ML-DFT (r2SCAN) predicts that Sr3AlGe3 [Cm, no. 8] has a room-temperature resistivity of 95 μΩ-cm.
ML-DFT (r2SCAN) gives ZrNi4As2 [P4_2/mnm, no. 136] a room-temperature resistivity of 44.5 μΩ-cm.